Values estimated by a neural network for known or invented materials (not calculations)

Calculations on HoZn2 [#191] with ML-DFT-r2SCAN yield an intrinsic resistivity at 300 K of 25 micro-ohm cm.
Calculations on Sc5YMg6 [#65] with ML-DFT-r2SCAN yield a predicted band-gap energy of 0.0 eV.
With ML-r²SCAN+rVV10, we obtain for Hf3AlN [Cmcm] a G-modulus of 111 GPa.
With ML-DFT-r2SCAN, we obtain for the (110) face of BeMgP2 [#63] a surface energy γ of 0.5 J/m².
With ML-r²SCAN+rVV10, we obtain for BaCdB2Se5 [R3m] a G-modulus of 11 GPa.
Calculations on amorphous Ti45Ta40Ge15 oxide with ML-r²SCAN+rVV10 (remark: a learned potential made the glass) yield a Young modulus of 94 GPa.
Calculations on the Dy0.7Mg0.3O1.35/4H-SiC heterojunction with ML-r²SCAN with hybrid band edges (remark: a learned potential made the glass; this method failed a lab check; 4f levels left out) yield a conduction band offset (Dy0.7Mg0.3O1.35 minus 4H-SiC) of -0.1 eV.
With ML-r²SCAN+rVV10 with HSE06 band edges, we obtain for I4/mmm Ba3In2O6 (001) with a F-43m SiC (110) overlayer a band offset VBM(SiC) − VBM(Ba3In2O6) of 1.0 eV.